Estimates, from a fitted model

Table. ML-estimated band gap [electron volts].
K₀.₇₅Ag₀.₂₅ClO₄, 3.2
Cl1 Eu4 O8 Sb3, 1.8
Sb₁.₉₇Y₀.₀₃S₃, 1.7
Ge1 Hg3 Rb2 Se6, 1.8
Br9 Li9 Ru2 S3, 1.7
OsCl₁.₈Br₀.₂O, 0.9
Ga1 S4 V2 (C2/m, #12), 0.55
Cu3Zn2In3S8, 1.8
Pnma MgCu3Bi6O10, 1.7
Zn2InSbO6, 3.3
PbSe₀.₉₈S₀.₀₂, 0.23
Li₀.₂₅K₀.₇₅F, 10.7
CoH8N3O13, 3.5
Bi₀.₇₆Yb₀.₂₄VO₄ (I4₁/amd, #141), 2.6
Yb₀.₀₅Er₁.₉₅W₃O₁₂, 4.0
KPSO2, 4.6
Na₀.₀₄K₀.₉₆H₃Se₂O₆, 4.9
Pd1 Rb1, 1.6
Pt₀.₉₅Pd₀.₀₅O₂, 1.3
Sr₁.₉₅Ca₀.₀₅NiWO₆, 3.2
Sr₁.₉₈Ca₀.₀₂NiTeO₆, 3.8
FeBrO4, 2.4
Ba1 Gd1 Li1 Te3, 1.9
CaTa2V2O11, 2.6